ML-GW (G0W0@r2SCAN) gives Ni3H10C20O11 [Immm] an estimated bandgap of 3.3 eV.

ML-r2SCAN+rVV10 with HSE06 band edges predicts that K2S(111) on top of ferroelectric orthorhombic ZrO2(110) has a valence band offset Ev(K2S) − Ev(ZrO2) of 1.2 eV.

ML-r²SCAN predicts that Co and B on each other's sites in Sc3Co11B4 [P6/mmm] (charge: 0) has a formation energy of a close antisite pair of 0.9 eV.

ML-r2SCAN+rVV10 with HSE06 band edges gives single-layer PdS2 contacted by Co(0001) (remark: this method failed a lab check) a Schottky barrier Φn of 0.8 eV.

ML-r²SCAN predicts that LaPd8 [I4/mmm] has an elastic shear modulus of 36 GPa.

ML-r2SCAN+rVV10 gives a LaCu2(0001)/SrV2O6(100) stack (remark: this method failed a lab check) an interface separation energy of 2.6 J m-2.

ML-r²SCAN gives Sr2As2TeO9 [P-1] a clamped-ion dielectric permittivity ε(∞) of 3.3.

ML-r²SCAN predicts that Sc2Sn5 [Pmmn] has an estimated bandgap of 0.0 eV.

ML-r²SCAN predicts that Nb11V3CoNi5 [Immm] has a compression modulus of 195 GPa.

ML-r2SCAN+rVV10 with HSE06 band edges gives CoGe(001)/K2Te(111) (remark: this method failed a lab check) a Schottky barrier Φn of 0.6 eV.

ML-r2SCAN+rVV10 gives amorphous Al37Cu26Ti21Si16 oxide (remark: a learned potential made the glass) a formation energy of -2.8 eV per atom.

an ML model of the study of adsorption in HSE06+D4 (starting from r2SCAN+rVV10's structures) predicts that a (103)-oriented ThNi3 surface [Cmcm] has a HSE06-D4 Ead of O of -2.0 eV.

ML-r²SCAN gives MgP2 [Pa-3] a hole effective mass of 0.7 mₑ.

an ML model of the study of adsorption in HSE06+D4 (starting from r2SCAN+rVV10's structures) predicts that a (010)-oriented Ag2C6H3O4MoBr·H2O surface [P21/c] has a ΔE_ads(CO) at the HSE06-D4 level of -0.3 eV.

ML-r²SCAN predicts that a-HfO2 covered by crystalline Ti3WN4 (remark: a learned potential made the glass) has an unrelaxed work of separation of 2.0 J m-2.

an ML model of a dielectric-dependent hybrid+SOC gives the interface of β-Ga2O3 with β-(Al0.125Ga0.875)2O3 grown on β-In0.25Ga1.75O3(−201) (remark: this method failed a lab check) a conduction band offset Ec(β-Al0.25Ga1.75O3) − Ec(β-Ga2O3) of 0.2 eV.

ML-r²SCAN predicts that a-Si–N–H (58 at.% Si, 30 at.% N and 12 at.% H, density 2.631 g/cm³) (remark: a learned potential made the glass) has an ε(0) of 13.

ML-r2SCAN+rVV10 gives LaCa2MnGaP4 [P3] a heat of formation of -1.2 eV per atom.

ML-r²SCAN predicts that Mn3Ga5 [Cmmm] has a Drude plasma energy ħΩ_p of 3.6 eV.

ML-r²SCAN predicts that PrTaO4 [I41/amd] (remark: without LO-TO splitting) has a highest Γ-point phonon frequency of 879 cm-1.

ML-r²SCAN gives a-Si0.46Al0.41Ta0.13OxNy (N/(N+O) = 0.08) (remark: a learned potential made the glass) an estimated band gap including tail states of 3.4 eV.

ML-r²SCAN gives a (100)-oriented LaPOS2 surface [Pnma] (from the bulk band edges) an E_vac − E_VBM of 5.4 eV.

ML-r²SCAN gives In6CO5 [C2/m] a heat of formation of -1.1 eV per atom.

ML-r2SCAN with HSE06's shift predicts that a-As42Ge16Se42 (remark: a learned potential made the glass; this method failed a lab check) has an estimated Tauc band gap of 1.3 eV.

ML-r2SCAN+rVV10 gives Li4Ag [I4/m] an elastic shear modulus of 8 GPa.

ML-HSE06+SOC predicts that the interface of In0.25Al0.3125Ga0.4375N with AlGaN (Al fraction 0.0625) grown on Al0.9375Ga0.0625N(0001) (remark: this method failed a lab check) has a valence band offset Ev(In0.25Al0.3125Ga0.4375N) − Ev(Al0.0625Ga0.9375N) of 0.1 eV.

ML-r2SCAN+rVV10 predicts that SrIn2UCl8 [P2/m] has a hole effective mass of 3.2 mₑ.

ML-r2SCAN+rVV10 with HSE06 band edges predicts that a missing oxygen atom (v_O) in AgAlTi2O6 [Pnma] (in the growth that favours it most) (remark: further charges may be stable) has a defect formation energy E^f for a mid-gap Fermi level of 2.9 eV.

ML-HSE06 predicts that BaBi6O4(AsO4)4 [P-1] (remark: without LO-TO splitting) has a highest Γ-point phonon frequency of 866 cm-1.

ML-r2SCAN+rVV10 with HSE06 band edges gives Sr(111) on SiO2(0001) (quartz structure) a Schottky barrier Φn of 0.8 eV.

ML-PBEsol gives Ti5Co2AuC5 [Pmma] a heat of formation of -0.7 eV per atom.

ML-r²SCAN gives a (10-14)-oriented Mg3ScN3 surface [R-3m] (from the bulk band edges) an E_vac − E_VBM of 3.6 eV.